None of the values below was calculated or measured; each is a machine-learned estimate of what the named method would yield. Some random noise has been added.

Going by estimated HSE06, the pair stabilization energy (energy saved by combining two neutral defects into a neutral complex) for Hf at a site normally held by Te as a nearest neighbour of the V_Mo defect in monolayer MoTe2 should be about 3.1 eV.
For Pt(111) on baddeleyite-type HfO2(001) with an amount of Ti equivalent to 0.93 ML trapped beneath the film (remark: this method failed a lab check: a work of adhesion's change between two substrates), estimated r2SCAN+rVV10 gives the relaxed interfacial work of separation as 2.71 J/m².
Going by estimated HSE06, the pairing energy (isolated neutral defects minus neutral pair, positive if bound) for a single Mg atom replacing Si and one Al atom in an interstitial position in adjacent positions in the silicon lattice should be 2.30 eV.
Applied to an overlayer of TiN(001) on TiSi2(001) (C49 structure) with C at 10.5 atoms per nm² at the buried interface (remark: this method has passed no lab check, and failed one on pairs that react), estimated r2SCAN+rVV10 gives the separation energy per unit area (after relaxation, impurity kept on the side that minimizes the energy) as about 0.74 J/m2.
For reference, the estimated r2SCAN+rVV10 interfacial work of separation for a layer of NiAl(110) on a substrate of ζ-Fe2N-type Mo2C(111) with 5.1e14 Al atoms per square centimetre sandwiched between them (remark: this method has passed no lab check, and failed one on pairs that react) is 2.97 J/m².
What does estimated HSE06 give for the binding energy (separated minus paired, all defects neutral) of substitutional La on the Si site next to the Se_C substitutional defect in 3C-SiC? 1.7 eV.
In the case of the O_N substitutional defect as a nearest neighbour of an interstitial Hf atom in bulk hexagonal BN, the neutral-pair binding energy (positive when the pair is more stable than its separate neutral parts) from estimated HSE06 is 1.7 eV.
Result for one N atom in place of a host S atom paired with a single F adatom at nearest-neighbour distance in monolayer WS2, estimated HSE06 level, pair binding energy (neutral charge states, negative if unbound): 1.60 eV.
Based on estimated HSE06, the interstitial trapping energy for an extra Hf atom between lattice sites attached to a vacancy whose nearest neighbours include four Be in Si (Fd-3m) (remark: all defects neutral) is estimated at 2.3 eV.
